{"compound": "orthorhombic La8Pr5Ga3Pd", "space_group": "Pnma", "method": "ML-DFT (r2SCAN)", "elastic constant C11 [GPa]": 60}
{"compound": "monoclinic Ba3Mn3Zn3Sb8", "space_group": "P2/m", "method": "ML-DFT (r2SCAN)", "elastic constant C11 [GPa]": 76}
{"compound": "monoclinic Se2H12Fe2N2O10P2", "space_group": "P2_1/c", "method": "ML-r²SCAN+U+rVV10", "elastic constant C11 [GPa]": 75}
{"compound": "tetragonal Zn3Co3SiNi9Ge2", "space_group": "P4/mmm", "method": "ML-DFT (r2SCAN)", "elastic constant C11 [GPa]": 305}
{"compound": "monoclinic AlTaO4 (aluminum orthotantalate)", "space_group": "C2/m", "method": "ML-DFT (r2SCAN)", "elastic constant C11 [GPa]": 313}
{"compound": "Ca3ScSe4", "space_group": "C2/m", "method": "ML-r²SCAN+rVV10", "elastic constant C11 [GPa]": 111}
{"compound": "trigonal TbCrTeO6", "space_group": "P-31c", "method": "ML-r²SCAN+U", "elastic constant C11 [GPa]": 307}
{"compound": "CaZr4O10", "space_group": "C2", "method": "ML-r²SCAN+U and HSE06", "elastic constant C11 [GPa]": 290}
{"compound": "tetragonal SrMg2PtAg", "space_group": "I4mm", "method": "ML-DFT (r2SCAN)", "elastic constant C11 [GPa]": 80}
{"compound": "orthorhombic W2CSi2", "space_group": "Fmm2", "method": "ML-r²SCAN+rVV10", "elastic constant C11 [GPa]": 505}
{"compound": "orthorhombic Sc2PtRhMg4", "space_group": "Amm2", "method": "ML-DFT (r2SCAN)", "elastic constant C11 [GPa]": 104}
{"compound": "tetragonal MgVTe4", "space_group": "I4/mcm", "method": "ML-DFT (r2SCAN)", "elastic constant C11 [GPa]": 67}
{"compound": "hexagonal BaNi4Al5Sn", "space_group": "P-6m2", "method": "ML-DFT (r2SCAN)", "elastic constant C11 [GPa]": 180}
{"compound": "orthorhombic NiCu6Au5", "space_group": "Cmmm", "method": "ML-DFT (r2SCAN)", "elastic constant C11 [GPa]": 220}
{"compound": "monoclinic Hg2ReO5", "space_group": "P2_1/c", "method": "ML-DFT (r2SCAN)", "elastic constant C11 [GPa]": 52}
{"compound": "tetragonal YFePdP2", "space_group": "I-4m2", "method": "ML-DFT (r2SCAN)", "elastic constant C11 [GPa]": 228}
{"compound": "hexagonal LaMg2", "space_group": "P6/mmm", "method": "ML-DFT (r2SCAN)", "elastic constant C11 [GPa]": 68}
{"compound": "tetragonal Ca5K2Au", "space_group": "I4/mcm", "method": "ML-DFT (r2SCAN)", "elastic constant C11 [GPa]": 20}
{"compound": "tetragonal HfVIrO6", "space_group": "P4_2nm", "method": "ML-r²SCAN+U", "elastic constant C11 [GPa]": 296}
{"compound": "triclinic Ca4Sn5Au6F40", "space_group": "P-1", "method": "ML-r²SCAN+U+rVV10", "elastic constant C11 [GPa]": 57}
{"compound": "monoclinic Sc3ZnGa2Cu2", "space_group": "P2/m", "method": "ML-DFT (r2SCAN)", "elastic constant C11 [GPa]": 154}
{"compound": "tetragonal Sc8MnV9Cr3Mo3C8", "space_group": "P4/mmm", "method": "ML-DFT (r2SCAN)", "elastic constant C11 [GPa]": 305}
{"compound": "ZrTi3CN", "space_group": "P-4m2", "method": "ML-DFT (r2SCAN)", "elastic constant C11 [GPa]": 347}
{"compound": "monoclinic Mn17Si2C4", "space_group": "P2_1/m", "method": "ML-DFT (r2SCAN)", "elastic constant C11 [GPa]": 235}
{"compound": "hexagonal Ta2MnAl3", "space_group": "P6_3/mmc", "method": "ML-DFT (r2SCAN)", "elastic constant C11 [GPa]": 305}
{"compound": "monoclinic CaCr(AlO4)2", "space_group": "C2/m", "method": "ML-r²SCAN+U", "elastic constant C11 [GPa]": 246}
{"compound": "cubic Zr16Au17In15", "space_group": "I-43m", "method": "ML-DFT (r2SCAN)", "elastic constant C11 [GPa]": 174}
{"compound": "cubic KPbF3", "space_group": "Pm-3m", "method": "ML-DFT (r2SCAN)", "elastic constant C11 [GPa]": 107}
{"compound": "In5Ga5SbAsRh12", "space_group": "P-6m2", "method": "ML-DFT (r2SCAN)", "elastic constant C11 [GPa]": 243}
{"compound": "tetragonal Cr3Ga15W4Au3", "space_group": "P4/mmm", "method": "ML-DFT (r2SCAN)", "elastic constant C11 [GPa]": 220}
{"compound": "tetragonal Hf2Ta12Ti5Nb3Mo8", "space_group": "I-4m2", "method": "ML-DFT (r2SCAN)", "elastic constant C11 [GPa]": 276}
{"compound": "triclinic Zr2Ni9Au3S14", "space_group": "P1", "method": "ML-DFT (r2SCAN)", "elastic constant C11 [GPa]": 117}